Approximate values: calculated results with some random noise added.

Here the (-5/-4) CTL above the VBM for the La-W pair (La_Zr–W_Hf) in ordered Hf0.5Zr0.5O2 (Pc, an ordered alloy) (remark: some electrons of La_Zr–W_Hf(-4) may be the host's own; some electrons of La_Zr–W_Hf(-5) may be the host's own; La_Zr–W_Hf(-5) may not be converged) is given by approximate r²SCAN as about 4.34 eV.
The approximate HSE06 prediction for the (0/+1) CTL above the VBM of the Hf-F pair (Hf_Zr–F_i) in monoclinic zirconia (remark: Hf_Zr–F_i(+1) can rearrange into a lower defect; Hf_Zr–F_i can rearrange into a lower defect) is 0.60 eV.
The approximate r²SCAN value of the (+1/+3) CTL above the VBM for Mg on Ga's site next to S on O's site in beta-Ga2O3 (C2/m) is about 1.08 eV.
Within approximate HSE06, the (+1/+2) CTL above the VBM for the Al-Ta pair (Al_Zr–Ta_Hf) in ordered Hf0.5Zr0.5O2 (Pc, an ordered alloy) (remark: the host may rearrange around Al_Zr–Ta_Hf(+2)) comes to 0.61 eV.
Modelling the Cd-vacancy pair (Cd_Ga–V_Ga) in zinc-blende gallium phosphide (remark: Cd_Ga–v_Ga can rearrange into a lower defect) with approximate r²SCAN, one finds that the (-4/-3) CTL above the VBM is about 1.39 eV.
The entry for the F-Si pair (F_O–Si_Hf) in hafnium silicate (I41/amd) records the approximate PBE0 (+1/+2) CTL above the VBM as about 0.32 eV.
Checked the approximate r²SCAN acceptor ionization energy (-1/0) for the Sb-vacancy pair (Sb_Si–V_Ge) in zinc-blende Si0.5Ge0.5 (F-43m, an ordered alloy) (remark: Sb_Si–v_Ge(0) can rearrange into a lower defect; Sb_Si–v_Ge(-1) can rearrange into a lower defect; Sb_Si–v_Ge can rearrange into a lower defect) and got -0.10 eV.
For N incorporated on the O sublattice in cubic scandium oxide, the acceptor ionization energy (-1/0) expected from approximate HSE06 is about 1.7 eV.
Approximate PBE0 predicts the (+6/+8) CTL above the VBM for S on O's site next to a vacancy of O in monoclinic HfO2 (P21/c) (remark: S_O–v_O(+8) is lower with its parts further apart; S_O–v_O(+8) has rearranged away from the named sites; S_O–v_O(+8) may not be converged; S_O–v_O(+6) is lower with its parts further apart; S_O–v_O(+6) has rearranged away from the named sites; S_O–v_O(+6) may not be converged; the host may rearrange around S_O–v_O(+6); the host may rearrange around S_O–v_O(+8); a level of S_O–v_O may be missing) to be 0.85 eV.
